# Output of a DFT surrogate for real and hypothetical materials

Calculations on B-type pentoxide-structured Ta2O5(110) covered by Ru(0001) with ML-r2SCAN+rVV10 with HSE06 band edges yield an electron injection barrier of 1.81 eV.

Calculations on Ni(001) on HfGeO4(001) (scheelite structure) with ML-r2SCAN+rVV10 with HSE06 band edges yield an electron injection barrier of 2.07 eV.

With ML-r2SCAN+rVV10 with HSE06 band edges, we obtain for litharge-structured PbO(001) covered by Mo(110) an electron injection barrier of 0.60 eV.

Calculations on TiN(001) on BaSO4(100) (baryte structure) with ML-r2SCAN+rVV10 with HSE06 band edges yield an electron injection barrier of 1.92 eV.

With ML-r2SCAN+rVV10 with HSE06 band edges, we obtain for Sr-terminated orthorhombic perovskite-structured SrHfO3(010) covered by Ce(001) an electron injection barrier of 1.11 eV.

With ML-r2SCAN+rVV10 with HSE06 band edges, we obtain for TiO2(101) (rutile type) covered by Pt3Sn(111) an electron injection barrier of 0.62 eV.

Calculations on Ni(001) on MgO(001) (rock salt structure) with ML-r2SCAN+rVV10 with HSE06 band edges yield an electron injection barrier of 3.38 eV.

Calculations on rock salt-structured BaO(001) covered by Al3Sc(111) with ML-r2SCAN+rVV10 with HSE06 band edges yield an electron injection barrier of 0.38 eV.

With ML-r2SCAN+rVV10 with HSE06 band edges, we obtain for SiO2(110) (rutile type) covered by Cd(0001) an electron injection barrier of 2.51 eV.

With ML-r2SCAN+rVV10 with HSE06 band edges, we obtain for Pd(111) on BAs(110) (zinc blende structure) an electron injection barrier of 1.55 eV.

With ML-r2SCAN+rVV10 with HSE06 band edges, we obtain for orthorhombic perovskite-structured CaSnO3(001) covered by Pb(111) an electron injection barrier of 0.70 eV.

Calculations on lithium niobate-structured LiTaO3(11−20) covered by TiN(001) with ML-r2SCAN+rVV10 with HSE06 band edges yield an electron injection barrier of 0.94 eV.

With ML-r2SCAN+rVV10 with HSE06 band edges, we obtain for Fe(110) on Al2SiO5(101) (andalusite structure) an electron injection barrier of 2.75 eV.

With ML-r2SCAN+rVV10 with HSE06 band edges, we obtain for ilmenite-structured ZnTiO3(10−14) covered by Nb(110) an electron injection barrier of 0.99 eV.

With ML-r2SCAN+rVV10 with HSE06 band edges, we obtain for Cu(001) on CdF2(110) (fluorite structure) an electron injection barrier of 0.69 eV.

Calculations on monazite-structured LaPO4(010) covered by Tl(0001) with ML-r2SCAN+rVV10 with HSE06 band edges yield an electron injection barrier of 3.06 eV.

Calculations on sinoite-structured Si2N2O(010) covered by TiAl(101) with ML-r2SCAN+rVV10 with HSE06 band edges yield an electron injection barrier of 3.63 eV.

With ML-r2SCAN+rVV10 with HSE06 band edges, we obtain for Rh(001) on ZrO2(001) (baddeleyite structure) an electron injection barrier of 1.76 eV.

Calculations on Al(111) on La2SiO5(−101) (X1 oxyorthosilicate structure) with ML-r2SCAN+rVV10 with HSE06 band edges yield an electron injection barrier of 2.04 eV.

Calculations on Sr-terminated orthorhombic perovskite-structured SrSnO3(010) covered by V(110) with ML-r2SCAN+rVV10 with HSE06 band edges yield an electron injection barrier of -0.22 eV.

Calculations on Ga(010) on GaPO4(01−12) (berlinite structure) with ML-r2SCAN+rVV10 with HSE06 band edges yield an electron injection barrier of 2.38 eV.

With ML-r2SCAN+rVV10 with HSE06 band edges, we obtain for Sr-terminated orthorhombic perovskite-structured SrHfO3(010) covered by Bi(0001) an electron injection barrier of 3.57 eV.

Calculations on wolframite-structured MgWO4(010) covered by CuPd(110) with ML-r2SCAN+rVV10 with HSE06 band edges yield an electron injection barrier of 1.14 eV.

With ML-r2SCAN+rVV10 with HSE06 band edges, we obtain for Re(0001) on BaF2(110) (fluorite structure) an electron injection barrier of 3.41 eV.

Calculations on rock salt-structured LiF(001) covered by CoAl(110) with ML-r2SCAN+rVV10 with HSE06 band edges yield an electron injection barrier of 6.02 eV.

Calculations on HfO2(100) (polar orthorhombic hafnia type) covered by Zn(0001) with ML-r2SCAN+rVV10 with HSE06 band edges yield an electron injection barrier of 1.45 eV.

Calculations on CuAu(101) on Y2Si2O7(110) (thortveitite structure) with ML-r2SCAN+rVV10 with HSE06 band edges yield an electron injection barrier of 2.89 eV.

With ML-r2SCAN+rVV10 with HSE06 band edges, we obtain for rock salt-structured KCl(001) covered by CuZn(110) an electron injection barrier of 3.38 eV.

With ML-r2SCAN+rVV10 with HSE06 band edges, we obtain for SiC(10−10) (4H type) covered by Cr(110) an electron injection barrier of 1.51 eV.

With ML-r2SCAN+rVV10 with HSE06 band edges, we obtain for wurtzite-structured ZnO(11−20) covered by Ca(001) an electron injection barrier of -0.39 eV.

With ML-r2SCAN+rVV10 with HSE06 band edges, we obtain for orthorhombic perovskite-structured NaTaO3(001) covered by Pb(111) an electron injection barrier of 0.13 eV.

With ML-r2SCAN+rVV10 with HSE06 band edges, we obtain for SiC(11−20) (4H type) covered by Ag(111) an electron injection barrier of 1.53 eV.